Estimates, from a fitted model

# ML-estimated Young's modulus [GPa]; ML-estimated bulk modulus K [GPa]; ML-estimated enthalpy of formation [eV atom⁻¹]; ML-estimated volume per atom [Å³]; ML-estimated highest zone-center phonon frequency [meV]
Ta2TlC = 208, 188, -0.34, 15.73, 80.2
Gd0.75Dy0.25 (P6_3/mmc, no. 194) = 56, 38.2, -0.09, 32.4, 14.6
CdH2Se2 = 21.0, 17.7, -0.28, 20.6, 295
LiCr0.78Mn1.22O4 = 122, 109, -2.17, 10.20, 87.6
Al4C = 164, 112, -0.09, 14.53, 86.3
PtCuFe2 = 172, 172, -0.12, 13.05, 31.6
Ta8Zr2C9N = 477, 298, -0.87, 11.41, 93.3
V0.28Ti0.72 = 85, 109, 0.00, 16.49, 35.4
CsS4SiY = 36.2, 25.4, -1.70, 26.8, 69.6
Ni2Li = 134, 116, -0.06, 11.95, 47.4
Fe3.04Ge0.96N0.95 = 230, 191, -0.14, 10.84, 79.4
K3HoF6 = 42.4, 34.4, -3.58, 18.56, 55.7
Er2Yb1.9Sc0.1Lu2Si6O21 = 193, 155, -3.54, 12.58, 133
LaNi4Sb12 (Im-3) = 121, 85, -0.32, 23.0, 27.8
Ni0.92Fe0.08Te = 90, 78, -0.26, 18.71, 28.9
HgGeN2 = 161, 136, 0.15, 13.69, 102